Estimated by a model fitted to DFT

- 4H-SiC, interstitial Na atom immediately neighbouring the N-on-C substitution: ML-estimated HSE06 binding energy (Fermi level at the conduction band's bottom) 0.45 eV
- silicon, empty Si lattice site directly beside interstitial N: ML-HSE06 binding energy with the Fermi level at the conduction band's bottom 2.32 eV
- zinc-blende ZnSe, complex of the Cu interstitial and a single Cu interstitial at nearest-neighbour separation: estimated HSE06 (remark: shallow levels aren't counted) +2/0 thermodynamic level (from VBM) 1.76 eV
- ZnO in P63mc, Ni migration by the interstitial mechanism, wurtzite, charge +1: ML-estimated HSE06 energy barrier for diffusion (excluding formation) 0.45 eV
- bixbyite In2O3 in Ia-3, nearest-neighbor pair of a magnesium atom occupying an indium site and chlorine at an oxygen site: ML-predicted HSE06 fixed-charge binding energy for Cl_O(+1) + Mg_In(0) → Cl_O–Mg_In(+1) 0.42 eV
- monoclinic Ga2O3, interstitial H atom with one As atom in place of a host Ga atom as its nearest neighbour: ML-HSE06 (remark: shallow levels aren't counted) +3/+1 transition level relative to the CBM (downward) 1.82 eV
- zinc-blende GaSb, nearest-neighbor pair of a Ga_i interstitial and Mn in place of one Ga atom: ML-HSE06 energy gain upon Mn_Ga(-1) + Ga_i(+1) → Mn_Ga–Ga_i(0) 0.71 eV
- α-quartz SiO2, substitutional C on the O site and a single N interstitial side by side: estimated HSE06 (remark: shallow levels aren't counted) CBM-referenced depth of ε(+1/0) 4.25 eV
- tetragonal SrTiO3, substitutional Nb on the Sr site and one Ge atom in place of a host Ti atom side by side: ML-HSE06 defect-pair binding energy for Ge_Ti(0) + Nb_Sr(+3) → Ge_Ti–Nb_Sr(+3) 0.05 eV
- wurtzite AlN, N_Al-H_i complex: ML-estimated HSE06 binding energy of the complex formed via N_Al(0) + H_i(-1) → N_Al–H_i(-1) 3.51 eV
- wurtzite BeO, B_Be-Fe_Be complex: ML-predicted HSE06 reaction energy gain for B_Be(+1) + Fe_Be(0) → B_Be–Fe_Be(+1) 0.25 eV
- rhombohedral LaAlO3 in R-3c, complex of Na at an interstitial site and substitutional In on the La site at nearest-neighbour separation: ML-predicted HSE06 binding energy (positive if they attract) (between neutral defects) 0.29 eV